Machine-learning estimates, not calculations

- Ir$_{3}$Si(110) (I4/mcm) on Dy$_{2}$O$_{2}$Te(102) (I4/mmm): ML-r²SCAN+rVV10 (remark: this method failed a lab check: work of separation) ideal work of separation 2 J/m2
- VH$_{2}$(111) (Fm$\bar{3}$m) on SrCl$_{2}$(111) (Fm$\bar{3}$m): ML-r²SCAN+rVV10 (remark: this method failed a lab check: work of separation) ideal work of separation 0.3 J/m2
- Fd-3m LuRh2(110) on P21/c As2Se3(010): ML-r²SCAN+rVV10 (remark: this method failed a lab check: work of separation) ideal work of separation 2.1 J/m2
- Fe(111) (Im$\bar{3}$m) on LaS(100) (Fm$\bar{3}$m): ML-r²SCAN+rVV10 ideal work of separation 1.4 J/m2
- AlTi$_{4}$N$_{3}$(0001) (P6$_{3}$/mmc) on NbGe$_{2}$(10$\bar{1}$0) (P6$_{2}$22): ML-r²SCAN+rVV10 ideal work of separation 4 J/m2
- FeNi$_{3}$(111) (Pm$\bar{3}$m) on InGaSb$_{2}$(100) (P$\bar{4}$m2) [zincblende (110)]: ML-r²SCAN+rVV10 (remark: this method failed a lab check: work of separation) ideal work of separation 2.2 J/m2
- HfSe$_{3}$(10$\bar{1}$) (P2$_{1}$/m) on SrSb$_{2}$O$_{6}$(10$\bar{1}$1) (P$\bar{3}$1m): ML-r²SCAN+rVV10 ideal work of separation 0.6 J/m2
- CaIn$_{2}$P$_{2}$(0001) (P6$_{3}$/mmc) on BaTe(100) (Fm$\bar{3}$m): ML-r²SCAN+rVV10 ideal work of separation 0.8 J/m2